ML estimates for real and hypothetical materials:

When the In$_{0.125}$Al$_{0.875}$As$_{0.125}$Sb$_{0.875}$–In$_{0.625}$Al$_{0.1875}$Ga$_{0.1875}$As heterointerface, pseudomorphic on InP(001) is calculated with ML-HSE06 + SOC (remark: this method failed a lab check), the CBO (In$_{0.625}$Al$_{0.1875}$Ga$_{0.1875}$As − In$_{0.125}$Al$_{0.875}$As$_{0.125}$Sb$_{0.875}$) is -0.75 eV.

When a CuMg(OH)$_4$(011) slab (space group #2) (from the bulk band edges) is calculated with ML-r²SCAN+U, the ionization potential is 4.85 eV.

When Fe(110) on CaWO4(001) (scheelite structure) is calculated with ML-r²SCAN+rVV10 with HSE06 band edges, the Φ$_{Bn}$ is 1.30 eV.

We ran ML-r²SCAN+rVV10 on Sb and K on each other's sites in KLi2Sb3Te3Se6 (space group Cm) (charge: 0) and found that its energy required to interchange two atoms on nearby lattice sites is 1.12 eV.

We ran an ML model of a dielectric-dependent hybrid + SOC on the β-(In$_{0.125}$Ga$_{0.875}$)$_2$O$_3$–β-AlIn$_{0.5}$Ga$_{0.5}$O$_3$ heterointerface, pseudomorphic on β-Al$_{0.5}$In$_{0.25}$Ga$_{1.25}$O$_3$(010) (remark: this method failed a lab check) and found that its CBO (β-AlIn$_{0.5}$Ga$_{0.5}$O$_3$ − β-In$_{0.25}$Ga$_{1.75}$O$_3$) is 0.28 eV.

We ran ML-HSE06 on LiSr$_2$ReO$_6$ (space group #225) and found that its predicted energy gap is 3.16 eV.

We ran ML-r²SCAN on the dilute limit of Ag doping in Pt (space group #225) and found that its enthalpy of dissolution of the solute from its elemental form is 0.06 eV.

We ran ML-HSE06 on Dy$_2$(FPO$_3$)$_3$ (space group #176) and found that its electronic contribution to the dielectric constant is 2.41.

When a Zr$_2$C(110) slab (space group #136) is calculated with ML-RPBE, the RPBE E$_{ad}$(OH) is -2.45 eV.

When MoMnP$_2$ (space group #62) is calculated with ML-r²SCAN, the plasma frequency ω$_p$ is 2.30 eV.

We ran ML-r²SCAN+rVV10 on amorphous As44In38Ti18 oxide (remark: a learned potential made the glass) and found that its density ρ is 5.20 g/cm3.

We ran an ML model of the study of adsorption in HSE06+D4 (starting from r²SCAN's structures) on a CsBe$_5$F$_{11}$(010) slab (space group #12) and found that its hydrogen adsorption energy E$_{ads}$ at the HSE06-D4 level is 1.68 eV.